Predictions of a model fitted to DFT for real and hypothetical materials (not simulated directly):

When amorphous tantalum aluminum niobium oxide (Ta0.66Al0.29Nb0.05O2.21) is calculated with ML-r2SCAN+rVV10 (remark: a learned potential made the glass), the Young modulus is 95 GPa.

We ran ML-r2SCAN+rVV10 on amorphous titanium zirconium barium germanium oxide (Ti0.69Zr0.18Ba0.08Ge0.05O1.92) (remark: a learned potential made the glass) and found that its Young modulus is 111 GPa.